Estimates for ideal, clean interfaces

| formula | theory | remark | separation work [J/m²] |
|---|---|---|---|
| tetragonal Zr3Te(100) deposited on rhombohedral NaErS2(10-14) | ML-predicted r2SCAN+rVV10 | this method failed a lab check: work of separation | 1.16 |
| Fm-3m SrF2(110) on Fm-3m PbF2(110) | ML-predicted r2SCAN+rVV10 | - | 1.16 |
| Fm-3m CsF(100) on P-3m1 TiS2(0001) | ML-predicted r2SCAN+rVV10 | - | 0.29 |
| C40 TaGe2(10-10) deposited on hexagonal CdS(11-20) | ML-predicted r2SCAN+rVV10 | this method failed a lab check: work of separation | 1.35 |
| monoclinic ZnV2O6(001) deposited on TiO2(100) (P42/mnm) | ML-predicted r2SCAN+rVV10 | - | 0.74 |
| cubic CuI(110) deposited on tetragonal Na2HgO2(110) | ML-predicted r2SCAN+rVV10 | - | 0.19 |
| rhombohedral KHoS2(0001) deposited on cubic Tl2PtCl6(111) | ML-predicted r2SCAN+rVV10 | - | 0.43 |
| hexagonal MoC(11-20) deposited on orthorhombic Ag3Sn(021) | ML-predicted r2SCAN+rVV10 | - | 2.33 |
| orthorhombic Sr2In2O5(100) deposited on cubic CoCr2O4(100) | ML-predicted r2SCAN+rVV10 | - | 3.61 |
| hexagonal Hf5Al3N(0001) deposited on hexagonal Hf(0001) | ML-predicted r2SCAN+rVV10 | - | 3.91 |
| hexagonal MoN(10-10) deposited on tetragonal Hf3Si2(100) | ML-predicted r2SCAN+rVV10 | - | 3.81 |
| cubic Laves phase NdPt2(111) deposited on hexagonal BaNiO3(10-10) | ML-predicted r2SCAN+rVV10 | this method failed a lab check: work of separation | 3.41 |